Estimated by a model fitted to DFT

Cmcm Nb2B3 (010) on Pm-3m LaZn (110) by ML-estimated r2SCAN+rVV10 -> W_sep 3.14 J/m²
Pt(001) on Nb-ended Nb2AlC(0001) (211 MAX structure) by ML-estimated r2SCAN+rVV10 (remark: this method has passed no lab check, and failed one on pairs that react) -> W_sep 6.68 J/m²
Pnma Pt3Ge2 (101) on Fm-3m tin telluride (111) by ML-estimated r2SCAN+rVV10 (remark: this method failed a lab check: work of separation) -> W_sep 0.96 J/m²
Cmcm Hf3AlN(021) on I4/mmm Na2HgO2(001) by ML-estimated r2SCAN+rVV10 (remark: this method failed a lab check: work of separation) -> W_sep 2.45 J/m²
Im-3m lithium (100) on Pm-3m cesium auride (110) by ML-estimated r2SCAN+rVV10 (remark: this method failed a lab check: work of separation) -> W_sep 0.8 J/m²
Pm-3n Mo3Ge (111) on Fm-3m silver bromide (111) by ML-estimated r2SCAN+rVV10 (remark: this method failed a lab check: work of separation) -> W_sep 2.31 J/m²
P6_3/mmc nickel antimonide (10-10) on P6_3/mmc titanium silicon carbide (0001) by ML-estimated r2SCAN+rVV10 -> W_sep 3.06 J/m²
Fm-3m platinum (111) on Fm-3m strontium selenide (100) by ML-estimated r2SCAN+rVV10 (remark: this method failed a lab check: work of separation) -> W_sep 1.31 J/m²